Machine-learning estimates, not calculations

silver(100) (Fm-3m) deposited on SrPd2(110) (Fd-3m) was studied in ML-r2SCAN+rVV10, where its work of separation equals 2.04 J/m².
Ir3Si(101) (I4/mcm) deposited on platinum(II) sulfide (112) (P42/mmc) was studied in ML-r2SCAN+rVV10 (remark: this method failed a lab check: work of separation), where its work of separation equals 2.68 J/m².
the magnesium fluoride (110)–yttrium(0001) interface was studied in ML-r2SCAN+rVV10 (remark: this method failed a lab check: a work of adhesion's change between two substrates), where its work of separation equals 0.96 J/m².
I4/mcm Mo5Ge3(101) on Fm-3m Al(111) was studied in ML-r2SCAN+rVV10, where its work of separation equals 3.01 J/m².
diplatinum silicide (101) (I4/mmm) deposited on hafnium diboride (10-11) (P6/mmm) was studied in ML-r2SCAN+rVV10, where its work of separation equals 3.08 J/m².
ScPd3(111) (Pm-3m) deposited on Co2FeGa(100) (Fm-3m) was studied in ML-r2SCAN+rVV10, where its work of separation equals 3.47 J/m².
Within ML-r2SCAN+rVV10, scandium vanadate (100) (I41/amd) deposited on tellurium(10-10) (P3121) is found to have a work of separation of 0.32 J/m².
Within ML-r2SCAN+rVV10, tantalum disilicide (0001) (P6422) deposited on cadmium sulfide (0001)A (P63mc) (remark: this method failed a lab check: work of separation) is found to have a work of separation of 1.28 J/m².
niobium-tin(110) (Pm-3n) deposited on zirconia(110) (Fm-3m) was studied in ML-r2SCAN+rVV10 (remark: this method failed a lab check: work of separation), where its work of separation equals 2.47 J/m².
Within ML-r2SCAN+rVV10, Imm2 Cu2SnTe3(101) on P-3m1 ZrSe2(0001) (remark: this method failed a lab check: work of separation) is found to have a work of separation of 0.37 J/m².
La2BiO2(101) (I4/mmm) deposited on Cu3AsS4(010) (Pmn21) was studied in ML-r2SCAN+rVV10 (remark: this method failed a lab check: work of separation), where its work of separation equals 1.43 J/m².
Be(0001) on Sn-ended Ti2SnC(0001) (211 MAX structure) was studied in ML-r2SCAN+rVV10 (remark: this method has passed no lab check, and failed one on pairs that react), where its work of separation equals 1.61 J/m².
Within ML-r2SCAN+rVV10, NdGa2(10-12) (P6/mmm) deposited on calcium(110) (Fm-3m) is found to have a work of separation of 1.76 J/m².
IrGe(001) (Pnma) deposited on NbRh3(100) (Pm-3m) was studied in ML-r2SCAN+rVV10, where its work of separation equals 4.04 J/m².
Within ML-r2SCAN+rVV10, titanium hydride (112) (I4/mmm) deposited on YNiSb(110) (F-43m) (remark: this method failed a lab check: work of separation) is found to have a work of separation of 2.24 J/m².
Within ML-r2SCAN+rVV10, scandium monogermanide (010) (Cmcm) deposited on niobium-germanium(111) (Pm-3n) is found to have a work of separation of 2.78 J/m².
Pm-3m Ca3BiN(110) on Pm-3m KMgH3(110) was studied in ML-r2SCAN+rVV10, where its work of separation equals 0.67 J/m².
Within ML-r2SCAN+rVV10, carbon(100) (Fd-3m) deposited on zirconium disulfide (0001) (P-3m1) is found to have a work of separation of 1.53 J/m².
Within ML-r2SCAN+rVV10, P21/c La2Si2O7(001) on I41/amd YVO4(110) is found to have a work of separation of 0.99 J/m².
Within ML-r2SCAN+rVV10, copper germanium telluride (010) (Imm2) deposited on RuIn3(001) (P42/mnm) (remark: this method failed a lab check: work of separation) is found to have a work of separation of 1.01 J/m².
Within ML-r2SCAN+rVV10, PdCu3(110) (Pm-3m) deposited on Nb3B2(110) (P4/mbm) is found to have a work of separation of 4.06 J/m².
Within ML-r2SCAN+rVV10, NdZn(111) (Pm-3m) deposited on scandium monogermanide (111) (Cmcm) is found to have a work of separation of 2.05 J/m².
Within ML-r2SCAN+rVV10, yttrium antimonide (100) (Fm-3m) deposited on zirconium trialuminide (001) (I4/mmm) is found to have a work of separation of 1.38 J/m².
Within ML-r2SCAN+rVV10, zirconium silicon selenide (001) (P4/nmm) deposited on V2Se9(110) (C2/c) (remark: this method failed a lab check: work of separation) is found to have a work of separation of 0.24 J/m².